These calculated values have been blurred a little, so none is exact

monoclinic HfO2 in P2_1/c, silicon substituting for hafnium neighboring zirconium substituting for hafnium
functional: approximate HSE06
binding energy (positive if they attract) (Si_Hf(0) + Zr_Hf(0) → Si_Hf–Zr_Hf(0)): 0.16 eV

β-Ga2O3 in C2/m, Cl on O's site next to Li on Ga's site
functional: approximate HSE06
transition level above valence band (0/-1): 1.55 eV

GaN, iron substituting for gallium neighboring oxygen substituting for nitrogen
functional: approximate HSE06
binding energy (positive if they attract) (between neutral defects): 1.16 eV

SiC in P63mc, Ru migration by the interstitial mechanism, 4H, charge +2
functional: approximate r2SCAN
migration barrier (within the (0 0 1) plane): 2.95 eV

monoclinic ZrO2 in P21/c, Sr on Zr's site next to interstitial H
functional: approximate HSE06
transition level above valence band (-1/-3): 4.12 eV